Surrogate-model predictions

formula	space group	system	method	remark	result
zinc-blende ZnTe	-	complex formed by Be at an interstitial site and Be at an interstitial site	surrogate hybrid DFT (HSE06)	shallow levels aren't counted	trap level Et − Ev (+4/+2) 0.35 eV
low quartz (SiO2)	-	complex formed by N at an interstitial site and Cd replacing Si	ML-hybrid DFT (HSE06)	-	E_bind for Cd_Si⁰ + N_i⁺² -> (Cd_Si–N_i)⁺² (> 0 is attractive) 2.73 eV
β-Ga2O3	No. 12	complex formed by Cr at an interstitial site and Sn replacing Ga	surrogate hybrid DFT (HSE06)	-	E_bind for Fermi level at the conduction band minimum (> 0 is attractive) 0.07 eV
3C-SiC	-	complex formed by Sr replacing Si and Be replacing Si	ML-hybrid DFT (HSE06)	-	E_bind for Be_Si⁻¹ + Sr_Si⁰ -> (Be_Si–Sr_Si)⁻¹ (> 0 is attractive) 1.35 eV
cubic Y2O3	-	complex formed by a missing O atom and Sr replacing Y	ML-hybrid DFT (HSE06)	-	E_bind for Sr_Y⁻¹ + V_O⁺² -> (Sr_Y–V_O)⁺¹ (> 0 is attractive) 0.89 eV
zinc-blende GaAs	F-43m	Sn on Ga's site next to interstitial F	estimated hybrid DFT (HSE06)	-	E_bind for Fermi level in the middle of the gap (> 0 is attractive) 0.4 eV
diamond (C)	-	complex formed by a Sr substitutional and a S substitutional	ML-estimated hybrid DFT (HSE06)	-	E_bind for S_C⁺¹ + Sr_C⁻¹ -> (S_C–Sr_C)⁰ (> 0 is attractive) 5.29 eV
wurtzite AlN	No. 186	complex formed by Zr replacing Al and In replacing Al	ML-predicted hybrid DFT (HSE06)	-	E_bind for Fermi level in the middle of the gap (> 0 is attractive) -0.03 eV
TiO2	P42/mnm	Zr migration by the interstitial mechanism, rutile, charge +2	surrogate DFT (r2SCAN)	-	migration barrier 1.6 eV
alpha-GaN	-	complex formed by Be at an interstitial site and Be at an interstitial site	ML-hybrid DFT (HSE06)	-	E_bind for neutral defects (> 0 is attractive) -0.05 eV
fluorite-type CaF2	No. 225	diffusion of interstitial Zr, +2 charge state	ML-predicted DFT (r2SCAN)	-	migration barrier 2.19 eV
ordered crystalline InGaZnO4	No. 10	diffusion of interstitial Ta, +3 charge state	estimated DFT (r2SCAN)	-	migration barrier 1.22 eV
monoclinic HfO2	-	complex formed by Si replacing O and Mg replacing Hf	surrogate hybrid DFT (HSE06)	-	E_bind for Mg_Hf⁻² + Si_O⁻² -> (Mg_Hf–Si_O)⁻⁴ (> 0 is attractive) -0.76 eV
α-quartz GeO2	-	complex formed by Be at an interstitial site and Hf replacing Ge	surrogate hybrid DFT (HSE06)	-	E_bind for neutral defects (> 0 is attractive) 0.53 eV
bixbyite In2O3	Ia-3	Cl on O's site next to O on In's site	ML-hybrid DFT (HSE06)	-	E_bind for Cl_O⁺¹ + O_In⁺¹ -> (Cl_O–O_In)⁺² (> 0 is attractive) 0.73 eV
2H-MoS2	-	complex formed by F at an interstitial site and Ge replacing Mo	surrogate hybrid DFT (HSE06)	shallow levels aren't counted	trap level Et − Ev (-1/-2) 0.76 eV